{"formula": "tetragonal Sb6Te2Se3S4", "sg": "P-4m2, tetragonal", "case": "selenium-on-antimony antisite (SeSb)", "xc": "ML-r2SCAN+rVV10 with HSE06 band edges", "remark": "further charges may be stable", "transition level ε(0/-1) measured from the VBM [eV]": 0.27}
{"formula": "orthorhombic SiO(SO4)", "sg": "Pnma, orthorhombic", "xc": "ML-HSE", "static relative permittivity": 6.18}
{"formula": "KxNa1−xTaO3 (x = 0.5)–KNbxSb1−xO3 (x = 0.5) heterointerface grown on PbZr0.5Hf0.5O3(001)", "xc": "an ML model of a dielectric-dependent hybrid+SOC", "remark": "this method failed a lab check", "conduction band offset (KNb0.5Sb0.5O3 relative to K0.5Na0.5TaO3) [eV]": 0.04}
{"formula": "solid solution of hafnium in palladium at a temperature of 750 K", "xc": "ML-r²SCAN", "Gibbs free energy of grain boundary segregation [eV]": 0.00}